compound; method; valence band offset of the film with respect to the substrate [eV]
TiSi2-type RuAl2(111)/cubic Ca3BiN(100) stack; ML-r2SCAN+rVV10 with HSE06 band edges; 0.33